# Learned estimates of DFT results for real and hypothetical materials (not calculations)

| formula | symmetry | case | method | remark | result |
|---|---|---|---|---|---|
| Ta6Y4Ba3TeS16 | P2/m | - | ML-r²SCAN | - | imaginary part of the interband dielectric function at 0.75 eV 4.21 |
| In3Se4 | Pnma | - | ML-r2SCAN+rVV10 | - | ρ 5.92 g/cm3 |
| Co2YGeSi | I4mm | - | ML-r²SCAN | - | DOS at the Fermi level 0.475 per eV per atom |
| Mn3NF3 | Pm-3m | - | ML-HSE06 | - | electronic dipole polarizability 8.8 Å³ per formula unit |
| Na2Al2SeS3 | C2 | at 300 K | ML-r²SCAN | - | median relaxation time of heat-carrying phonons 7.2 ps |
| AlMg2NaF8 | Cmmm | - | ML-r2SCAN + spin-orbit coupling | - | conduction-band spin-splitting constant α 0.0000 eV Å |
| amorphous (ZrO2)0.938(Bi2O3)0.031(TiO2)0.031 | - | - | ML-r2SCAN+rVV10 | a learned potential made the glass | average coordination number of the cations 6.51 |
| VIr/O-terminated diamond (001) | - | - | ML-r2SCAN with HSE06 band edges | this method failed a lab check | hole barrier height 2.18 eV |
| Pt2RuTa2Sr2 | P4/mmm | - | ML-r²SCAN | - | current spin polarisation P 1 % |
| Rb2B2SeS3 | R3c | Rb vacancy | ML-r2SCAN with HSE06 band edges | further charges may be stable | (1-/0) defect level below the bottom of the conduction band 2.92 eV |
| ordered AgTa1.5Nb0.5 | Cmcm | - | ML-r²SCAN | - | maximum plasma frequency 5.01 eV |
| Zn3NpLa3Si6As9 | Pm | - | ML-r²SCAN | - | solar-weighted absorptance of an optically thick sample 56.5 % |
| GaLa5Si6O21 | Pmna | - | ML-r2SCAN+rVV10 | - | ρ 4.72 g/cm3 |
| Al2BaSb2O7 | R32 | - | ML-r²SCAN | - | me* in the ab plane 0.88 m₀ |
| Ba3ZrAs4 | Immm | - | ML-r2SCAN+rVV10 | - | elastic constant C12 25 GPa |
| ZnLa2CaC | P4/mmm | - | ML-r²SCAN | - | imaginary part of the interband dielectric function at 0.75 eV 27.3 |
| Cs2NaCoF6 | Immm | - | ML-r2SCAN+U | - | lattice vibrational free energy at 600 K -136 meV per atom |
| V12Mn3Si8O44 | P-1 | - | ML-r2SCAN+U | - | Δn at 589 nm 0.37 |
| IrRh8Cu2V | P4/mmm | - | ML-r²SCAN | - | cohesive energy per atom 5.36 eV per atom |
| Sc3Si | I4/mmm | - | ML-r²SCAN | - | R(650 nm) 50.9 % |
| BeNaCsF4 | P63 | - | ML-r²SCAN | - | lattice vibrational free energy at 200 K 34.3 meV per atom |
| Cs3RbNa2As2 | C2/m | - | ML-r2SCAN+rVV10 | - | ρ 3.70 g/cm3 |
| RaSr2BaGe2O8 | P-3m1 | - | ML-r2SCAN shifted to the HSE06 gap | - | n(589 nm) 1.83 |
| fergusonite NbSmO4 | - | - | ML-r²SCAN | - | hole polaron effective mass 6.2 m₀ |